{"formula": "YPd3Ag2", "sg": "R-3m", "xc": "ML-DFT (r2SCAN)", "formation energy [eV/atom]": -0.48}
{"formula": "La4Mg9Sc2N12", "sg": "P-3m1", "xc": "ML-DFT (r2SCAN)", "formation energy [eV/atom]": -1.19}